Lu5N4Re in I4/mmm, tetragonal by ML-r²SCAN => bulk modulus 176 GPa
amorphous Ge-Te-Se (39 at.% Te and 14 at.% Se, balance Ge) by ML-r2SCAN with HSE06's shift (remark: a learned potential made the glass; this method failed a lab check) => predicted Tauc gap 0.44 eV
nowackiite (As4Cu6S12Zn3), Se_As by ML-r2SCAN with HSE06 band edges (remark: further charges may be stable) => transition level above valence band (0/-1) 0.62 eV
BiCu2La in Fm-3m, cubic, neutral V_Cu, Cu-rich limit by ML-r²SCAN => formation energy -0.67 eV
amorphous Te-S-Ge-Ga (22 at.% S, 21 at.% Ge and 19 at.% Ga, balance Te) by ML-r2SCAN+rVV10 (remark: a learned potential made the glass) => Young's modulus 28.9 GPa
Ta12Sn3Sb9IrRh3 in P2/m by ML-r²SCAN => predicted band gap 0.00 eV
In0.5Al0.5Sb–In0.9375Al0.0625As heterointerface on a (001) In0.5625Ga0.4375Sb substrate by ML-HSE06 with spin–orbit coupling (remark: this method failed a lab check) => electron barrier from the first layer into the second -1.23 eV
Lu5Si3 on Si(001), with segregated Hf by ML-r²SCAN => interface energy 0.72 J/m²